formula, theory, remark, Schottky barrier height for electrons [eV]
"FeGe on Si(111), with segregated Li", ML-r2SCAN with HSE06 band edges, this method failed a lab check, 0.35
TaIr on SiGe(001), ML-r2SCAN with HSE06 band edges, this method failed a lab check, 0.67
"NbRh3 on silicon(001), with Mg segregated at the interface", ML-r2SCAN with HSE06 band edges, this method failed a lab check, 0.60
Y3Ge5 on 4H-SiC(0001), ML-r2SCAN with HSE06 band edges, this method failed a lab check, 1.18
barium monosilicide on zinc telluride (001), ML-r2SCAN with HSE06 band edges, this method failed a lab check, 0.60
Sc3RuC4 on Si(111), ML-r2SCAN with HSE06 band edges, this method failed a lab check, 0.35
Mo3S4 on O-terminated diamond(111), ML-r2SCAN with HSE06 band edges, this method failed a lab check, 3.44
HfGa2 on CdZnTe2(001), ML-r2SCAN with HSE06 band edges, this method failed a lab check, 0.73
"Ta2AlC on silicon(001), with Sn segregated at the interface", ML-r2SCAN with HSE06 band edges, this method failed a lab check, 0.30
lanthanum monogermanide on InGaP2(001), ML-r2SCAN with HSE06 band edges, this method failed a lab check, 0.54
ruthenium dioxide on gallium nitride (0001), ML-r2SCAN with HSE06 band edges, this method failed a lab check, 1.08
Mo2S3 on O-terminated diamond(110), ML-r2SCAN with HSE06 band edges, this method failed a lab check, 3.23
PdGa on AlGaAs2(001), ML-r2SCAN with HSE06 band edges, this method failed a lab check, 1.03
iron tetraboride on zinc telluride (001), ML-r2SCAN with HSE06 band edges, this method failed a lab check, 1.20
Ni2In3 on diamond(001), ML-r2SCAN with HSE06 band edges, this method failed a lab check, 4.44
YAu on Si(110), ML-r2SCAN with HSE06 band edges, this method failed a lab check, 0.40
YB2 on SiGe(110), ML-r2SCAN with HSE06 band edges, this method failed a lab check, 0.69
V3Pt on H-terminated diamond(110), ML-r2SCAN with HSE06 band edges, this method failed a lab check, 4.77
niobium trialuminide on F-terminated diamond(001), ML-r2SCAN with HSE06 band edges, this method failed a lab check, 1.31
ScZn12 on 6H-SiC(0001), ML-r2SCAN with HSE06 band edges, this method failed a lab check, 1.20
dinickel silicide on AlGaN2(10-10), ML-r2SCAN with HSE06 band edges, this method failed a lab check, 1.79
NbIr3 on ZnO(10-10), ML-r2SCAN with HSE06 band edges, this method failed a lab check, -0.03
CoAs on diamond(110), ML-r2SCAN with HSE06 band edges, this method failed a lab check, 4.12
Nb2AlC on β-Ga2O3(001), ML-r2SCAN with HSE06 band edges, this method failed a lab check, -0.02
vanadium digermanide on AlGaN2(000-1), ML-r2SCAN with HSE06 band edges, this method failed a lab check, 1.69
Pd2As on 4H-SiC(000-1), ML-r2SCAN with HSE06 band edges, this method failed a lab check, 1.07
Ti2Ga on zinc telluride (001), ML-r2SCAN with HSE06 band edges, this method failed a lab check, 1.31
Be2Fe on zinc telluride (001), ML-r2SCAN with HSE06 band edges, this method failed a lab check, 1.20
ditantalum boride on zinc selenide (001), ML-r2SCAN with HSE06 band edges, this method failed a lab check, 1.17
Hf5Sn3 on 4H-SiC(0001), ML-r2SCAN with HSE06 band edges, this method failed a lab check, 0.97
ScIn3 on 4H-SiC(0001), ML-r2SCAN with HSE06 band edges, this method failed a lab check, 1.23
yttrium dodecaboride on N-terminated diamond(110), ML-r2SCAN with HSE06 band edges, this method failed a lab check, 2.52